Q: What does ML-r2SCAN+rVV10 give for Pnnm PtO2(010) on Fm-3m K2SiF6(111) (remark: this method failed a lab check)?
A: The work of separation W_sep is 0.3 J/m².

Q: What does ML-r2SCAN+rVV10 give for a BaCl2(001)/La2Zr2O7(110) junction (remark: this method failed a lab check)?
A: The work of separation W_sep is 0.6 J/m².

Task: estimate the ML-r2SCAN+rVV10 result for a Fe3C(110)/BiSe2(100) junction (remark: this method failed a lab check).
Answer: work of separation W_sep 2.3 J/m²

Q: What does ML-r2SCAN+rVV10 give for Fm-3m Au(100) on P-421m BaTe3(001) (remark: this method failed a lab check)?
A: The work of separation W_sep is 1.0 J/m².

Q: What does ML-r2SCAN+rVV10 give for a SrMg2Sb2(0001)/LaGaO3(110) junction (remark: this method failed a lab check)?
A: The work of separation W_sep is 1.1 J/m².

Q: What does ML-r2SCAN+rVV10 give for an AgGaS2(101)/Sc2Si2O7(010) junction (remark: this method failed a lab check)?
A: The work of separation W_sep is 0.9 J/m².

Q: What does ML-r2SCAN+rVV10 give for a Cu(100)/ZnSiO3(110) junction (remark: this method failed a lab check)?
A: The work of separation W_sep is 1.2 J/m².

Task: estimate the ML-r2SCAN+rVV10 result for a MoO3(100)/In4Se3(100) junction (remark: this method failed a lab check).
Answer: work of separation W_sep 0.4 J/m²

Task: estimate the ML-r2SCAN+rVV10 result for a LaRh2(111)/MgMoO4(110) junction (remark: this method failed a lab check).
Answer: work of separation W_sep 1.6 J/m²

Task: estimate the ML-r2SCAN+rVV10 result for a VRh3(100)/LaTaO4(100) junction (remark: this method failed a lab check).
Answer: work of separation W_sep 1.8 J/m²

Q: What does ML-r2SCAN+rVV10 give for a Cr(110)/Rb2Se(110) junction (remark: this method failed a lab check)?
A: The work of separation W_sep is 1.1 J/m².

Task: estimate the ML-r2SCAN+rVV10 result for a Zr(0001)/rhombohedral MoS2(0001) junction (remark: this method failed a lab check).
Answer: work of separation W_sep 2.2 J/m²